Machine-learning estimates for possibly hypothetical materials:

AgAsBa2Te [C2/c] was studied in ML-DFT-HSE06, where its electronic permittivity equals 7.85.